| formula | theory | remark | per-atom formation energy [eV/atom] |
|---|---|---|---|
| amorphous B78Ba22 oxynitride with 19% N | ML-r2SCAN+rVV10 | a learned potential made the glass | -2.40 |